a-SiO2-Al2O3-Ta2O5 (molar ratio 63.9:19:17) was studied in ML-r2SCAN meta-GGA (remark: a learned potential made the glass), where its energy of formation equals -2.96 eV/atom.
Within ML-HSE06+SOC, the ZnTe/In0.8125Al0.0625Ga0.125As heterojunction, (001) orientation, at the in-plane lattice constant of InAs (remark: this method failed a lab check) is found to have a conduction band step from ZnTe to In0.8125Al0.0625Ga0.125As of -1.49 eV.
Within ML-r2SCAN meta-GGA, Fe2GeO5 (C2/c) is found to have a r2SCAN high-frequency relative permittivity of 5.48.
a (1 1 6)-oriented tetragonal FeSbAsPdPt4 surface (No. 119) was studied in an ML model of the study of adsorption in HSE06 (starting from r2SCAN's structures), where its HSE06 adsorption energy of NH3 equals -0.88 eV.
As vacancy in LiAs3O8 (P2/c) was studied in ML-r2SCAN+rVV10 with HSE06 band edges (remark: further charges may be stable), where its (+1/0) defect level above the top of the valence band equals 1.30 eV.
Within an ML model of the study of a defect (r2SCAN, against HSE06's band edges), Si on Ga's site in Ta3Al2GaO12 (P1) (remark: further charges may be stable) is found to have a defect formation enthalpy at mid-gap EF under the growth conditions most favourable to the defect of -0.14 eV.
Within ML-r2SCAN meta-GGA, TiAl7Co15Pd3 (P-3m1) is found to have a bare plasma frequency ωpl of 3.65 eV.
A neutral O vacancy in DyHfO3 (Pnma) (O-rich) was studied in ML-r2SCAN+U, where its formation energy equals 6.49 eV.
Within ML-r2SCAN meta-GGA, F-doped Cu at 450 K is found to have a GB segregation free energy of -0.99 eV.
Within ML-HSE06 hybrid DFT, tetragonal Cs3Li4Ga3Se8 (No. 84) is found to have an estimated E_gap of 3.28 eV.
Within ML-r2SCAN meta-GGA, IrRuSe4 (P212121) is found to have a bulk modulus of 136 GPa.
β-In0.5Ga1.5O3/β-Al1.5Ga0.5O3 on β-In0.25Ga1.75O3(001) was studied in an ML model of a dielectric-dependent hybrid+SOC (remark: this method failed a lab check), where its conduction band step from β-In0.5Ga1.5O3 to β-Al1.5Ga0.5O3 equals 1.43 eV.
Within ML-r2SCAN meta-GGA, CsKPa6N8O4 (P-3m1) is found to have a modulus of rigidity of 42.3 GPa.
S in Au at 450 K was studied in ML-r2SCAN meta-GGA, where its GB segregation free energy equals -0.71 eV.
monoclinic KY5CdSiS11 (No. 12) was studied in ML-r2SCAN meta-GGA (remark: without LO-TO splitting), where its ω_max(Γ) equals 504 1/cm.
monoclinic Sr2Mg2P3 (No. 12) was studied in ML-r2SCAN+rVV10, where its bulk modulus equals 56 GPa.